Surrogate-model predictions

Compound; Theory; Work of separation W_sep [J/m²]
Fd-3m La2Zr2O7(110) on I-42d CuGaS2(110); ML-predicted r²SCAN+rVV10; 0.8